largely disordered Nb3Ca/a-HfO2 was studied in ML-r²SCAN (remark: a learned potential made the glass), where its unrelaxed work of separation equals 3.6 J/m^2.
amorphous SiO2/HfO2 with a mixed-oxide dipole layer (75% Ac, 25% Y) was studied in ML-r²SCAN (remark: a learned potential made the glass; this method failed a lab check; the HfO2 is largely crystalline), where its ΔVT equals -0.56 V.
Within ML-r²SCAN+rVV10 with HSE06 band edges, a CrB-type NiB (010) contact to cubic BaO (100) (remark: this method failed a lab check) is found to have an n-type Schottky barrier of 1.5 eV.
Within ML-r²SCAN+rVV10, V(SH)S (P21/m) is found to have an average linear thermal expansion coefficient at 300 K of 14 ppm/K.
A dilute Zr impurity in Bi (bismuth) (C2/m) was studied in ML-r²SCAN+rVV10, where its enthalpy of solution from the pure element equals 0.2 eV.
the junction between β-Al0.75In0.5Ga0.75O3 and β-AlInxGa1−xO3 (x = 0.5), pseudomorphic on β-Al0.25In0.25Ga1.5O3(001) was studied in an ML model of a dielectric-dependent hybrid+SOC (remark: this method failed a lab check), where its VBO (β-Al0.75In0.5Ga0.75O3 − β-AlIn0.5Ga0.5O3) equals 0.1 eV.
Within ML-r²SCAN, the (10-11) surface of ScTiC2 (P-3m1) is found to have a workfunction of 3.3 eV.
Al2V2O7 (C2/c) was studied in ML-r²SCAN+U, where its mh* equals 5 m_e.
glassy P–Si–O (20.6 at.% P, 9.3 at.% Si and 70.1 at.% O) was studied in ML-r²SCAN (remark: a learned potential made the glass), where its static dielectric constant equals 4.6.
Ba8IrPt2In (P2/m) was studied in ML-r²SCAN, where its elastic shear modulus equals 8 GPa.
Within ML-r²SCAN+rVV10, Cu8Mn7PdO16 (P-1) is found to have an estimated bandgap energy of 0.2 eV.
Li3Ca3Mg3N10 (R-3m) was studied in ML-GGA-PBEsol, where its room-temperature resistivity equals 65 μΩ·cm.
CaY4Sb4Te (P4/nmm) was studied in ML-r²SCAN, where its elastic shear modulus equals 37 GPa.
Within ML-HSE06+SOC, the junction between Si1−xGex (x = 0.84375) and Ge1−xSnx (x = 0.0625), pseudomorphic on Ge(110) (remark: this method failed a lab check) is found to have a VBO (Si0.15625Ge0.84375 − Ge0.9375Sn0.0625) of -0.3 eV.
Within ML-GGA-PBEsol, Pd2IrCu3(01-15) surface (R-3m) is found to have a workfunction of 5.1 eV.
PO2F (Cc) was studied in ML-HSE, where its optical dielectric constant equals 2.2.
monoclinic BiSe2 (100) with a cubic Xe (110) overlayer was studied in ML-r²SCAN+rVV10 with HSE06 band edges, where its VBO (Xe − BiSe2) equals -2.6 eV.
Cs3GdP6O18 (P42/m) was studied in ML-r²SCAN, where its electron effective mass m* equals 16 m_e.
BaZnAs2O7 (P21/c) was studied in ML-DD-r²SCANH with spin-orbit coupling, where its estimated bandgap energy equals 7.0 eV.
the junction between InxGa1−xSb (x = 0.1875) and InAs1−xPx (x = 0.0625), pseudomorphic on In0.5Al0.5Sb(001) was studied in ML-HSE06+SOC (remark: this method failed a lab check), where its CBO (InAs0.9375P0.0625 − In0.1875Ga0.8125Sb) equals -0.6 eV.
Within ML-r²SCAN, Cu5Te2Se2 (C2/m) is found to have an estimated bandgap energy of 0.0 eV.
HfGeO4 (hafnium germanate) (Pmc21) was studied in ML-PBE0 (remark: without LO-TO splitting), where its top zone-centre optical mode equals 845 cm-1.
LiAsTeO6 (P-421m) was studied in ML-r²SCAN (remark: without LO-TO splitting), where its top zone-centre optical mode equals 851 cm-1.
Sr3Zn2Al4 (C2/m) was studied in ML-r²SCAN, where its estimated bandgap energy equals 0.0 eV.